Estimated by a model fitted to DFT

When the rosiaite-type PbSb2O6(11-20)/SiC(111)B [F-43m] interface is calculated with ML-predicted r2SCAN+rVV10, the W_sep is 3.39 J/m^2.
We ran ML-predicted r2SCAN+rVV10 on P-6m2 ZrTe(10-10) on Pm-3m MgAg(111) and found that its W_sep is 1 J/m^2.
When Ccce AuSn4(001) on I41/amd HfSiO4(100) is calculated with ML-predicted r2SCAN+rVV10 (remark: this method failed a lab check: work of separation), the W_sep is 0.57 J/m^2.
We ran ML-predicted r2SCAN+rVV10 on P63/mmc Zn(10-10) on P6/mmm ThIr5(11-21) and found that its W_sep is 3.68 J/m^2.
When the tetragonal Pd4S(110)/hexagonal Ru(10-10) interface is calculated with ML-predicted r2SCAN+rVV10, the W_sep is 4.03 J/m^2.
When the tetragonal FePt(101)/rhombohedral BaTiF6(11-20) interface is calculated with ML-predicted r2SCAN+rVV10 (remark: this method failed a lab check: work of separation), the W_sep is 0.47 J/m^2.
We ran ML-predicted r2SCAN+rVV10 on the orthorhombic IrSi(011)/tetragonal BaSe3(100) interface (remark: this method failed a lab check: work of separation) and found that its W_sep is 1.16 J/m^2.
We ran ML-predicted r2SCAN+rVV10 on Fm-3m Pb(100) on P6/mmm ThNi2(0001) and found that its W_sep is 2.44 J/m^2.
When the hexagonal HfB2(0001)/rhombohedral Ni3C(10-14) interface is calculated with ML-predicted r2SCAN+rVV10, the W_sep is 5.19 J/m^2.
We ran ML-predicted r2SCAN+rVV10 on the tetragonal Nb5Te4(100)/trigonal CaZn2As2(0001) interface (remark: this method failed a lab check: work of separation) and found that its W_sep is 0.29 J/m^2.
When the cubic Fe(110)/cubic Pd3Sn(100) interface is calculated with ML-predicted r2SCAN+rVV10, the W_sep is 3.87 J/m^2.
When the fcc Au(111)/bcc Mo(110) interface is calculated with ML-predicted r2SCAN+rVV10, the W_sep is 3.93 J/m^2.
We ran ML-predicted r2SCAN+rVV10 on Ni(001) on VSi2(0001) (C40 structure) (remark: this method has passed no lab check, and failed one on pairs that react) and found that its W_sep is 4.92 J/m^2.
We ran ML-predicted r2SCAN+rVV10 on Pm-3m YB6(110) on I4/mmm HfH2(112) and found that its W_sep is 2.81 J/m^2.
We ran ML-predicted r2SCAN+rVV10 on Pnma ZrGe(110) on Pm-3m ThRh3(100) and found that its W_sep is 4.18 J/m^2.
We ran ML-predicted r2SCAN+rVV10 on a film of Fe(110) on C49-type TiSi2(111) (remark: this method has passed no lab check, and failed one on pairs that react) and found that its W_sep is 4 J/m^2.
When the NaCl-type NdTe(100)/marcasite-type NiSb2(010) interface is calculated with ML-predicted r2SCAN+rVV10, the W_sep is 1.13 J/m^2.
When the tetragonal Ta2Ni(101)/orthorhombic BaH2(100) interface is calculated with ML-predicted r2SCAN+rVV10 (remark: this method failed a lab check: work of separation), the W_sep is 1.94 J/m^2.
When a film of Mo(110) on zinc blende-type BN(110) is calculated with ML-predicted r2SCAN+rVV10 (remark: this method failed its lab check), the W_sep is 2.7 J/m^2.
We ran ML-predicted r2SCAN+rVV10 on a film of Pt(001) on ZrN(001) (remark: this method has passed no lab check, and failed one on pairs that react) and found that its W_sep is 3.96 J/m^2.
When the monoclinic Sr2Ru3O10(10-1)/cubic MgSe(100) interface is calculated with ML-predicted r2SCAN+rVV10 (remark: this method failed a lab check: work of separation), the W_sep is 1.06 J/m^2.
When a film of Y(0001) on AlF3(11−20) is calculated with ML-predicted r2SCAN+rVV10 (remark: this method failed a lab check: a work of adhesion's change between two substrates), the W_sep is 1.09 J/m^2.
When Pnna SnWO4(010) on I41/amd TiO2(101) is calculated with ML-predicted r2SCAN+rVV10, the W_sep is 0.37 J/m^2.
When the rhombohedral Ba3Nb2O8(0001)/perovskite SrBiO3(011) interface is calculated with ML-predicted r2SCAN+rVV10, the W_sep is 1.05 J/m^2.